Surrogate-model predictions

| formula | method | remark | result |
|---|---|---|---|
| tetragonal LaCuOS (001) with a trigonal MgBr2 (0001) overlayer | ML-predicted r2SCAN+rVV10 | - | ideal work of separation (W_sep) 0.3 J m⁻² |
| columbite CaNb2O6 (010) with a tetragonal CaMoO4 (001) overlayer | ML-predicted r2SCAN+rVV10 | - | ideal work of separation (W_sep) 1.5 J m⁻² |
| orthorhombic ScAlN2 (110) [wurtzite (10-10)] with a tetragonal BaTiO3 (110) overlayer | ML-predicted r2SCAN+rVV10 | - | ideal work of separation (W_sep) 1.4 J m⁻² |
| P63/mmc V2AlC(10-10) on P42/mnm SnO2(100) | ML-predicted r2SCAN+rVV10 | this method failed a lab check: work of separation | ideal work of separation (W_sep) 1.7 J m⁻² |
| zinc-blende BeTe (110) with a cubic BN (110) overlayer | ML-predicted r2SCAN+rVV10 | - | ideal work of separation (W_sep) 0.2 J m⁻² |
| Rh(001) on Sn-ended Ti2SnC(0001) (211 MAX structure) | ML-predicted r2SCAN+rVV10 | this method has passed no lab check, and failed one on pairs that react | separation work 4.3 J m⁻² |
| CsCl-type SmRh (111) with an AuCu3-type TmIn3 (111) overlayer | ML-predicted r2SCAN+rVV10 | - | ideal work of separation (W_sep) 2.6 J m⁻² |
| B2 ErMg (110) with a hexagonal WC (11-20) overlayer | ML-predicted r2SCAN+rVV10 | - | ideal work of separation (W_sep) 3.5 J m⁻² |
| Fm-3m Ag(111) on Pmmn Cu3Ge(001) | ML-predicted r2SCAN+rVV10 | - | ideal work of separation (W_sep) 2.2 J m⁻² |
| TiO2 (101) (P42/mnm) with a rosiaite-type PbSb2O6 (11-20) overlayer | ML-predicted r2SCAN+rVV10 | - | ideal work of separation (W_sep) 1.2 J m⁻² |
| Pa-3 PdAs2(110) on P4/mmm TiAlN2(001) [rock salt (100)] | ML-predicted r2SCAN+rVV10 | - | ideal work of separation (W_sep) 1.8 J m⁻² |
| orthorhombic FeAl6 (100) with a body-centered tetragonal In (101) overlayer | ML-predicted r2SCAN+rVV10 | - | ideal work of separation (W_sep) 1.3 J m⁻² |